Machine-learning estimates for materials that may not exist (not calculations).

Hf2Ga3/diamond(110) stack / ML-r²SCAN with HSE06 band edges (remark: this method failed a lab check) / Schottky barrier to the valence band: 1.06 eV
Zr3Cu4Si2/Cd2SeTe(001) stack / ML-r²SCAN with HSE06 band edges (remark: this method failed a lab check) / Schottky barrier to the valence band: 1.08 eV
TiRh3/Si(111) stack, with segregated Sr / ML-r²SCAN with HSE06 band edges (remark: this method failed a lab check) / Schottky barrier to the valence band: 0.59 eV
TiAl2 on ZnTe(110) / ML-r²SCAN with HSE06 band edges (remark: this method failed a lab check) / Schottky barrier to the valence band: 1.00 eV
Hf2Ga3 on F-terminated diamond(001) / ML-r²SCAN with HSE06 band edges (remark: this method failed a lab check) / Schottky barrier to the valence band: 4.56 eV
W2B/Si(110) stack, with segregated Al / ML-r²SCAN with HSE06 band edges (remark: this method failed a lab check) / Schottky barrier to the valence band: 0.68 eV
LaH2 on Ge(001) / ML-r²SCAN with HSE06 band edges (remark: this method failed a lab check) / Schottky barrier to the valence band: 0.37 eV
Zr3Au/InAlAs2(001) stack / ML-r²SCAN with HSE06 band edges (remark: this method failed a lab check) / Schottky barrier to the valence band: 0.98 eV
VNi2Ga/SiGe(100) stack / ML-r²SCAN with HSE06 band edges (remark: this method failed a lab check) / Schottky barrier to the valence band: 0.41 eV
Hf2Ga3 on F-terminated diamond(111) / ML-r²SCAN with HSE06 band edges (remark: this method failed a lab check) / Schottky barrier to the valence band: 4.75 eV
Ca5Au3/InGaP2(001) stack / ML-r²SCAN with HSE06 band edges (remark: this method failed a lab check) / Schottky barrier to the valence band: 1.23 eV
Sc/6H-SiC(000-1) stack / ML-r²SCAN with HSE06 band edges (remark: this method failed a lab check) / Schottky barrier to the valence band: 2.08 eV